ML-r²SCAN+rVV10 with HSE06 band edges predicts that a Sb monovacancy (VSb) in CdAlSbSe [R3m] (remark: further charges may be stable) has a transition level above valence band (0/-1) of 0.74 eV.

ML-r²SCAN predicts that the (131) surface of BaCuSn2 [Cmcm] has an adsorption energy of H2O by r2SCAN of -0.72 eV.